Output of a DFT surrogate for materials that may not exist.

the lanthanum magnesium zirconium nitride LaMgZrN3 in Imm2 was studied in ML-DFT-r2SCAN, where its shear modulus equals 86 GPa.